Estimates, from a fitted model

Recall: the ML-estimated band gap of K2Nb4Si4O19 is 4.80 eV.
As for Ga0.94In0.06Se, its ML-estimated band gap is 2.13 electron volts.